Predictions of a model fitted to DFT for materials that may not exist:

P63/mmc YSF(0001) on Cmc21 Si2N2O(110) was studied in ML-r²SCAN+rVV10 with HSE06 band edges, where its valence-band edge of YSF above that of Si₂N₂O equals 0.24 eV.

Y₃Al on top of a-SiO₂ was studied in ML-r2SCAN (remark: a learned potential made the glass), where its rigid work of separation equals 3.29 J/m2.

Within ML-r²SCAN+U, the (021) orthorhombic O₄PrSn surface [Cmcm, no. 63] is found to have a γ_surf of 0.79 J/m2.

Within ML-r²SCAN with HSE06 band edges, the PtPb₄–AlGaN₂(0001̄) interface (remark: this method failed a lab check) is found to have an electron barrier height of 2.88 eV.